Estimated by a model fitted to DFT

Compound, Space group, Case, Functional, Remark, Result
polar orthorhombic HfO2, -, one La atom in place of a host Hf atom adjacent to one Mo atom in place of a host Hf atom, ML-predicted HSE06, shallow levels aren't counted, "-4/-5 level, VBM-referenced 5.65 eV"
SiC, P63mc, "Sr atom at an interstitial site carrying total charge +2, 4H", estimated HSE06, -, hopping barrier for long-range diffusion 2.42 eV
zinc-blende ZnTe, -, diffusing As interstitials with charge +1, ML-r2SCAN, -, migration barrier 0.54 eV
zinc-blende GaAs, -, Sr on Ga's site next to Zn on Ga's site, ML-HSE06, -, binding energy for all-neutral constituents 0.44 eV
diamond, -, Y-on-C substitution in the first coordination shell of a vacancy on the C sublattice, ML-predicted HSE06, -, pair binding energy at total charge -1 9.61 eV
bixbyite In2O3, -, Sn_In-C_i complex, ML-estimated HSE06, shallow levels aren't counted, thermodynamic charge transition level (+5/+3) from the valence band 1.16 eV
Y3Al5O12, -, "As_O–V_O pair [-1], garnet", ML-predicted r2SCAN, -, long-range migration barrier 3.63 eV
tetragonal ZrO2, -, +3 state of diffusing Mo interstitials, ML-r2SCAN, -, migration barrier 2.28 eV
wurtzite ZnO, -, In on Zn's site next to interstitial Cu, ML-predicted HSE06, shallow levels aren't counted, location of ε(+3/+2) above the valence band edge 0.32 eV
cubic Sc2O3, Ia-3, "Li replacing a Sc atom paired with an extra, interstitial C atom", ML-HSE06, -, defect-pair binding energy for Li_Sc(-2) + C_i(+4) → Li_Sc–C_i(+2) 4.03 eV
HfZrO4, Pc, "nearest-neighbor pair of a F atom at an interstitial site and a K atom occupying a Zr site, an ordered alloy", surrogate HSE06, shallow levels aren't counted, distance of the -1/-2 level below the conduction band 4.29 eV
zinc-blende ZnS, F-43m, S at a site normally held by Zn adjacent to the V_S defect, estimated HSE06, shallow levels aren't counted, (+2/0) level measured from the valence band maximum 1.28 eV
CuAu-type InGaAs2, -, "single Na atom replacing In adjacent to Sn on the Ga sublattice, an ordered alloy", surrogate HSE06, -, binding energy associated with Na_In(-2) + Sn_Ga(+1) → Na_In–Sn_Ga(-1) 0.52 eV
anatase TiO2, -, complex of a Nb_Ti substitution and a Mn interstitial, estimated HSE06, shallow levels aren't counted, energy of the +2/+1 transition above the valence band top 3.18 eV
AlAs, F-43m, "Cl(As) diffusing via V(As), q = +1, zinc-blende", ML-predicted r2SCAN, -, migration barrier 2.57 eV
wurtzite BeO, P63mc, Si in place of one O atom next to interstitial Cl, estimated HSE06, shallow levels aren't counted, (+5/+4) level measured from the valence band maximum 1.39 eV
cubic Y2O3, Ia-3, S occupying one O site with As on the O sublattice as its nearest neighbour, ML-estimated HSE06, -, binding energy (positive if they attract) (As_O(-1) + S_O(0) → As_O–S_O(-1)) 0.46 eV
bulk 2H-MoS2, -, nearest-neighbour pair of one Mg atom in place of a host Mo atom and the W_Mo substitutional defect, ML-estimated HSE06, -, complex binding energy with E_F at the conduction band's bottom -0.06 eV
WSe2, P63/mmc, "Ti migration by the interstitial mechanism, bulk 2H, charge +1", estimated r2SCAN, -, migration energy 1.63 eV
corundum (Al2O3), -, N on the O sublattice paired with Fe substituting for Al at nearest-neighbour distance, estimated HSE06, -, binding energy associated with Fe_Al(0) + N_O(+2) → Fe_Al–N_O(+2) 0.81 eV
h-BN, -, 1NN complex of the Al_B substitutional defect with the Sc-on-B substitution, ML-predicted HSE06, -, binding energy (positive if they attract) (Al_B(0) + Sc_B(+1) → Al_B–Sc_B(+1)) 0.56 eV
ZrSiO4, I41/amd, La on Zr's site next to a vacancy of Si, ML-estimated HSE06, shallow levels aren't counted, (-2/-4) level measured from the valence band maximum 3.42 eV
beta-Ga2O3, -, nearest-neighbour pair of As at a site normally held by Ga and substitutional C on the O site, ML-estimated HSE06, shallow levels aren't counted, ε(+6/+4) referenced to the valence band edge 1.53 eV
Si2N2O, -, "Ta on interstitial sites, q = +3, orthorhombic", surrogate r2SCAN, -, migration barrier 1.22 eV